Machine-learning estimates for materials that may not exist (not simulated directly)

## NdYS2 (R3m)
ML-r2SCAN+rVV10 results
formation energy: -2.3 eV/atom

## MnAgP2Pb3Se15 (#139)
ML-r2SCAN+rVV10 results
predicted band gap: 0.0 eV

## CsMgAlF6 (#8)
ML-DFT-r2SCAN results
electron effective mass: 0.5 m_e

## RuAl2 (001)/InGaN2 (100) [wurtzite (11-20)] junction
ML-r2SCAN+rVV10 with HSE06 band edges results
valence offset (film less substrate): 1.8 eV

## Fm-3m Ag(100) on Fd-3m Ca2Nb2O7(110)
ML-r2SCAN+rVV10 results
remark: this method failed a lab check
work of separation: 0.5 J/m²

## MgGaSnMo3F27 (#15)
ML-DFT-HSE06 results
electronic permittivity: 2.2

## ZrAl3 (001) deposited on VRh3 (111)
ML-r2SCAN+rVV10 results
remark: this method failed a lab check
work of separation: 4.9 J/m²

## CsSeO2F (#62)
ML-DFT-r2SCAN results
bulk modulus: 17 GPa

## Ca4Nb2O9 (#165)
ML-r2SCAN+rVV10 results
shear modulus: 56 GPa

## crystalline Hf electrode on a-SiO2
ML-DFT-r2SCAN results
remark: a learned potential made the glass
unrelaxed work of separation: 3.3 J/m²

## monolayer MoSSe (Se side down)/HfSiS
ML-r2SCAN+rVV10 with HSE06 band edges results
remark: this method failed a lab check
electron barrier: 1.2 eV

## Ca3Os on amorphous ZrO2
ML-DFT-r2SCAN results
remark: a learned potential made the glass
unrelaxed work of separation: 3.1 J/m²

## MgNiGe2O6 (C2/c), (110) surface
ML-r2SCAN+U results
ionization potential: 7.1 eV

## LaAl0.75In0.25O3/SrSnO3 on Ba0.5Sr0.5TiO3(001)
an ML model of a dielectric-dependent hybrid+SOC results
remark: this method failed a lab check
hole barrier from the first layer into the second: 0.7 eV

## K4Pb(As2S6)2 (#15), (110) slab, from the bulk band edges
ML-r2SCAN+rVV10 results
ionization potential: 5.5 eV

## ZnCo2O4 (P2/m)
ML-r2SCAN, quasi-harmonic to first order results
mean linear thermal expansion at 300 K by r2SCAN: 10 10⁻⁶/K

## Al (100)/RuGe (100) interface
ML-r2SCAN+rVV10 with HSE06 band edges results
remark: this method failed a lab check
electron barrier: 0.3 eV

## K3Cu2Cl9 (R-3m)
ML-DFT-HSE06 results
electronic permittivity: 5.0

## t-HfO2 (101)/MgSiN2 (100) junction
ML-r2SCAN+rVV10 with HSE06 band edges results
valence offset (film less substrate): -1.6 eV

## Tl2HBr3 (#15)
ML-r2SCAN+rVV10 results
hole mass: 1.0 m_e

## LaCu3Si2 (#191), neutral La monovacancy, La-rich conditions
ML-DFT-r2SCAN results
formation energy: 3.3 eV

## antiperovskite Ni3InN, (210) slab
ML-DFT-r2SCAN results
work function: 4.6 eV

## TaRh3/ZnTe (001)
ML-r2SCAN with HSE06 band edges results
remark: this method failed a lab check
electron barrier: 1.4 eV

## CuPd(110) on CaMoO4(001) (scheelite structure)
ML-r2SCAN+rVV10 with HSE06 band edges results
electron barrier: 0.8 eV

## crystalline Au3Cu electrode on a-ZrO2
ML-DFT-r2SCAN results
remark: a learned potential made the glass
unrelaxed work of separation: 0.6 J/m²

## Sn2Se5 (#9)
ML-r2SCAN and r2SCAN+rVV10 results
static dielectric constant: 14

## melt-quenched amorphous Te0.59Se0.21Sb0.12As0.08
ML-r2SCAN+rVV10 results
remark: a learned potential made the glass
density: 5.5 g/cm³

## CdMnCr4S8 (#216)
ML-r2SCAN+rVV10 results
remark: without LO-TO splitting
highest zone-center phonon: 382 cm-1

## Rh (#225), dilute-limit Ge incorporation
ML-DFT-r2SCAN results
heat of solution from its element: -0.8 eV

## Ca2Si2As3P (#5), vanadium incorporated on the As sublattice
ML-r2SCAN with HSE06 band edges results
remark: further charges may be stable
transition level above valence band (0/-1): 1.0 eV

## Ag2Mn2Te3 (#186), Ag–Mn exchange defect, charge: 0
ML-DFT-r2SCAN results
energy to exchange two nearby atoms: 0.2 eV

## Rh2Si/ZnO (0001)
ML-DFT-r2SCAN results
interface energy: 1.0 J/m²